Machine-learning estimates, not calculations

ML-r2SCAN+rVV10 predicts that P42/mnm CrO2(101) on R-3m Bi(0001) has a work of separation of 0.81 J/m².
ML-r2SCAN+rVV10 predicts that the ThSe(100) (Fm-3m)/SrHfO3(101) (Pnma) interface (remark: this method failed a lab check: work of separation) has a work of separation of 1.46 J/m².
ML-r2SCAN+rVV10 gives Im-3m V(100) on Im-3m W(110) a work of separation of 5.12 J/m².
ML-r2SCAN+rVV10 predicts that the SrHg(100) (Pm-3m)/ZnS(10-10) (P6_3mc) [4H polytype] interface (remark: this method failed a lab check: work of separation) has a work of separation of 1.46 J/m².